Estimated by a model fitted to DFT

I41/amd HfSiO4(101) on Fm-3m Li3Sb(110) / ML-predicted r2SCAN+rVV10 / ideal work of separation 1.55 J m⁻²